Approximate values from a learned model for real and hypothetical materials.

Calculations on LaNdO3(10-14) (R-3c) covered by cubic Laves phase YPt2(110), fit 2 with ML-r2SCAN+rVV10 with HSE06 band edges (remark: this method failed a lab check; 4f levels left out) yield a φ_Bn of 2.34 eV.
Calculations on cubic CaSe(100) covered by monoclinic Ta2Te3(20-1) with ML-r2SCAN+rVV10 with HSE06 band edges (remark: this method failed a lab check) yield a φ_Bn of 2.42 eV.
Calculations on Fm-3m TaC(100) on P21/c HfO2(10-1) with ML-r2SCAN+rVV10 with HSE06 band edges (remark: this method failed a lab check) yield a φ_Bn of 1.71 eV.
Calculations on Pm-3m YPt3(110) on P21/c As2Se3(010) with ML-r2SCAN+rVV10 with HSE06 band edges (remark: this method failed a lab check) yield a φ_Bn of 1.19 eV.